Within ML-r2SCAN+rVV10 with HSE06 band edges, the bcc Li (100)/tetragonal ZrO2 (001) contact, fit 4 (remark: this method failed a lab check) is found to have an electron barrier height of 0.64 eV.
the cubic LaRu2 (110)/cubic BeS (110) contact was studied in ML-r2SCAN+rVV10 with HSE06 band edges (remark: this method failed a lab check), where its electron barrier height equals 1.54 eV.